Properties predicted by machine learning for known or invented materials:

ML-DFT (r2SCAN) run on Zn₂Ag₄MgSr (space group R3̄m, No. 166) finished: intraband plasma frequency = 6.28 eV
ML-DFT (r2SCAN) run on Mn₄Nb₃B₇ (space group Cmcm, No. 63) finished: intraband plasma frequency = 2.43 eV
ML-DFT (r2SCAN) run on RhPd₂In₃Y₆ (space group R3m, No. 160) finished: intraband plasma frequency = 2.86 eV
ML-DFT (r2SCAN) run on Rh₄CaSr (space group F4̄3m, No. 216) finished: intraband plasma frequency = 4.57 eV
ML-DFT (r2SCAN) run on Hf₄Ta₂Si₂Rh (space group P6̄2m, No. 189) finished: intraband plasma frequency = 3.28 eV
ML-r²SCAN+rVV10, from the Fermi surface run on Ru₂V₃MgLi₃Se₁₁ (space group I4/mmm, No. 139) finished: average plasma frequency = 1.15 eV
ML-DFT (r2SCAN) run on Al₂PtLaGe (space group I4mm, No. 107) finished: intraband plasma frequency = 3.86 eV
ML-r²SCAN+rVV10 run on La4ZnP3 (space group Pmmm) finished: intraband plasma frequency = 2.46 eV